Estimated by a model fitted to DFT

At the surrogate r²SCAN+rVV10 level, I41/amd Mo2N(001) on R-3m SrNiF6(11-20) (remark: this method failed a lab check: work of separation) shows a work of interfacial separation of 3.47 J m⁻². According to surrogate r²SCAN+rVV10, a film of PdCoO2(0001) [R-3m] on GeS(100) [Pnma] (remark: this method failed a lab check: work of separation) has a work of interfacial separation of 2.85 J m⁻². At the surrogate r²SCAN+rVV10 level, a film of TmMg(100) [Pm-3m] on BaTiO3(100) [P4mm] (remark: this method failed a lab check: work of separation) shows a work of interfacial separation of 3.21 J m⁻². At the surrogate r²SCAN+rVV10 level, a film of MoO2(100) [P4_2/mnm] on IrGe(011) [Pnma] shows a work of interfacial separation of 0.98 J m⁻². At the surrogate r²SCAN+rVV10 level, the interface between Pb(001) and VSi2(0001) (C40 structure) (remark: this method has passed no lab check, and failed one on pairs that react) shows a work of separation (WoS) of 1.38 J m⁻². According to surrogate r²SCAN+rVV10, R-3m PdCoO2(01-12) on Ibam Na3AgO2(011) (remark: this method failed a lab check: work of separation) has a work of interfacial separation of 1.18 J m⁻². According to surrogate r²SCAN+rVV10, a film of LuS(100) [Fm-3m] on PdGa(100) [P2_13] has a work of interfacial separation of 1.78 J m⁻². According to surrogate r²SCAN+rVV10, P-6m2 WC(10-10) on Fm-3m YSe(100) has a work of interfacial separation of 2.64 J m⁻². According to surrogate r²SCAN+rVV10, Ta(110) on KCl(001) (rock salt structure) (remark: this method failed a lab check: a work of adhesion's change between two substrates) has a work of separation (WoS) of 0.41 J m⁻². At the surrogate r²SCAN+rVV10 level, a film of FeAl3Si2(001) [Pbcn] on PtSi(100) [Pnma] shows a work of interfacial separation of 3.29 J m⁻². According to surrogate r²SCAN+rVV10, a film of Pd(110) [Fm-3m] on Ni2Ge(100) [Pnma] has a work of interfacial separation of 3.97 J m⁻². According to surrogate r²SCAN+rVV10, a film of MgAl2O4(110) [Fd-3m] on LaInO3(001) [Pnma] has a work of interfacial separation of 2.53 J m⁻².